Machine-learning estimates, not calculations

Calculations on the nearest-neighbour pair of the P_Hf substitutional defect and the Fe-on-Hf substitution in monoclinic HfO2 with estimated HSE06 (remark: shallow levels aren't counted) yield a charge transition level (+1/0) below the conduction band minimum of 4.68 eV.